These calculated values have been blurred a little, so none is exact.

The unrelaxed work of separation for a crystalline Hf3MoN4/a-HfO2 stack, with 7 interfacial O atoms per nm² (remark: a learned potential made the glass), according to approximate r²SCAN, is about 5.28 J/m².
According to approximate r²SCAN, the unrelaxed work of separation for a largely disordered Sc3Nb/a-Al2O3 stack, with 2 interfacial O atoms per nm² (remark: a learned potential made the glass) equals 4.2 J/m².
The short answer is that the approximate r²SCAN unrelaxed work of separation for MgW on amorphous SiO2 (remark: a learned potential made the glass) is about 1.24 J/m².
The short answer is that the approximate r²SCAN unrelaxed work of separation for Sn3W on amorphous ZrO2 (remark: a learned potential made the glass) is 0.23 J/m².
For RuSc on amorphous ZrO2 (remark: a learned potential made the glass), the unrelaxed work of separation at the approximate r²SCAN level of theory is about 4.38 J/m².
For ML GaTe in contact with Pt(110), the unrelaxed work of separation expected from approximate r2SCAN+rVV10 is about 1.82 J/m².
If approximate r2SCAN+rVV10 is used for ML MoSe2 in contact with In(101), the resulting unrelaxed work of separation is about 0.49 J/m².
This section concerns RuSi on amorphous ZrO2 (remark: a learned potential made the glass), whose unrelaxed work of separation in approximate r²SCAN is 1.6 J/m².
This section concerns a crystalline W3AlC4/a-HfO2 stack, with 7 interfacial O atoms per nm² (remark: a learned potential made the glass), whose unrelaxed work of separation in approximate r²SCAN is about 2.7 J/m².
We report the approximate r2SCAN+rVV10 unrelaxed work of separation for ML SnS2 in contact with RuO2(110) as about 0.29 J/m².
If you need the unrelaxed work of separation for an Y3Cd/a-Al2O3 stack (remark: a learned potential made the glass), approximate r²SCAN gives 3.28 J/m².
Approximate r²SCAN puts the unrelaxed work of separation for a Tc3Ru/a-Al2O3 stack (remark: a learned potential made the glass) at about 1.3 J/m².
